Predictions of a model fitted to DFT for real and hypothetical materials (not first-principles results)

ScFe(BO3)2 (space group R-3) / ML-r2SCAN+U and HSE06 / ion-clamped dielectric constant 3.86